Values estimated by a neural network (not calculations).

ML-r2SCAN with HSE06's shift gives Al2O3-TiO2-HfO2 glass (29.6 mol% TiO2 and 29.6 mol% HfO2, balance Al2O3) (remark: a learned potential made the glass; this method failed a lab check) an estimated Tauc gap of 4.37 eV.